Surrogate-model predictions

| compound | functional | remark | work of separation [J/m²] |
|---|---|---|---|
| IrO2 (101) with a Pt (001) overlayer | surrogate r2SCAN+rVV10 | this method has passed no lab check, and failed one on pairs that react | 2.58 |